Values estimated by a neural network for known or invented materials (not calculations)

ML-r2SCAN+rVV10 run on VOCl2 [C2/m, no. 12], temperature: 300 finished: direction-averaged phonon thermal conductivity of the isotopically pure crystal at room temperature from the Boltzmann transport equation with r2SCAN = 10 W/m-K
ML-r2SCAN+rVV10 run on glassy Te0.66Ge0.19W0.15O2.15 (remark: a learned potential made the glass) finished: dens. = 5.6 g/cm³